Machine-learning estimates, not calculations

Crystal; Space group; System; Method; Result
wurtzite GaN; P63mc; Ga on N's site next to Ge on Ga's site; ML-predicted HSE; Eb (Ga_N[2-] + Ge_Ga[+] ⇌ (Ga_N-Ge_Ga)[-], positive = bound) 1.81 eV
4H-SiC; P6_3mc, #186; complex of an O-on-C substitution and a Cl-on-C substitution (O_C–Cl_C); ML-predicted HSE; Eb (Cl_C[-] + O_C[0] ⇌ (Cl_C-O_C)[-], positive = bound) 1.23 eV
monoclinic HfO2; P21/c; Ba on Hf's site next to interstitial N; ML-predicted HSE; Eb (neutral pair from neutral constituents, positive = bound) 3.23 eV
beta-Ga2O3; C2/m, #12; complex of the Cl interstitial and the C interstitial (Cl_i–C_i); ML-predicted HSE; Eb (C_i[2+] + Cl_i[+] ⇌ (C_i-Cl_i)[3+], positive = bound) -0.23 eV
m-ZrO2; -; complex of a Zr monovacancy and a Ga-on-Zr substitution (V_Zr–Ga_Zr); surrogate HSE; Eb (Ga_Zr[-] + V_Zr[2-] ⇌ (Ga_Zr-V_Zr)[3-], positive = bound) 0.52 eV
alpha-Al2O3; R-3c, #167; complex of a Mo-on-Al substitution and a Mg-on-Al substitution (Mo_Al–Mg_Al); ML-HSE; Eb (Mg_Al[-] + Mo_Al[2-] ⇌ (Mg_Al-Mo_Al)[3-], positive = bound) -0.78 eV